At the ML-r2SCAN meta-GGA level, ZrS (P-6m2) shows a bulk modulus −V(∂P/∂V) of 147 GPa.